Approximate values from a learned model for materials that may not exist (not simulated directly).

an ML model of the study of a defect (r2SCAN, against HSE06's band edges) run on Cd2Ta2O7 (Fd-3m), interstitial H (remark: further charges may be stable) finished: E_form (mid-gap Fermi level, growth conditions favoring the defect) = -0.26 eV
ML-r2SCAN+rVV10 with HSE06 band edges run on orthorhombic InSbS₃ (Pnma), Ge on the Sb site, optimal growth conditions for forming the defect (remark: further charges may be stable) finished: formation energy with the Fermi level at midgap = 0.67 eV
ML-r2SCAN with HSE06 band edges run on LaNbO4 (P2/c), Zr on La's site, in the growth that favours it most (remark: further charges may be stable) finished: formation energy with the Fermi level at midgap = -0.58 eV
ML-r2SCAN+rVV10 with HSE06 band edges run on monoclinic AgInTeS (Cc), antisite Te on the S sublattice, optimal growth conditions for forming the defect (remark: further charges may be stable) finished: formation energy with the Fermi level at midgap = -0.02 eV
ML-r2SCAN with HSE06 band edges run on rhombohedral CaLa₂GeO₆ (R3), vacant La site, optimal growth conditions for forming the defect (remark: further charges may be stable) finished: formation energy with the Fermi level at midgap = -0.26 eV
ML-r2SCAN with HSE06 band edges run on benitoite-type BaSi₄O₉, F on the O site, optimal growth conditions for forming the defect (remark: further charges may be stable) finished: formation energy with the Fermi level at midgap = 0.77 eV
ML-r2SCAN with HSE06 band edges run on monoclinic CaGe₄O₉ (C2), Ag on the O site, optimal growth conditions for forming the defect (remark: further charges may be stable) finished: formation energy with the Fermi level at midgap = 1.70 eV
ML-r2SCAN+rVV10 with HSE06 band edges run on rhombohedral bismuth oxysulphide (Bi₂O₂S) (R3̄m), Ni on the Bi site, optimal growth conditions for forming the defect (remark: further charges may be stable) finished: formation energy with the Fermi level at midgap = 1.58 eV
ML-r2SCAN with HSE06 band edges run on rhombohedral Nd₃YO₆ (R3̄), interstitial Y, optimal growth conditions for forming the defect (remark: further charges may be stable) finished: formation energy with the Fermi level at midgap = -0.77 eV
ML-r2SCAN with HSE06 band edges run on Hf2N2Se (P63/mmc), Tb on Hf's site, in the growth that favours it most (remark: further charges may be stable) finished: formation energy with the Fermi level at midgap = 0.69 eV
ML-r2SCAN with HSE06 band edges run on orthorhombic yttrium vanadate (YVO₄) (Cmcm), Br on the O site, optimal growth conditions for forming the defect (remark: further charges may be stable) finished: formation energy with the Fermi level at midgap = 0.63 eV
ML-r2SCAN with HSE06 band edges run on orthorhombic germanium(IV) oxide (GeO₂) (Pbcn), Li at an interstitial site, optimal growth conditions for forming the defect (remark: further charges may be stable) finished: formation energy with the Fermi level at midgap = 0.49 eV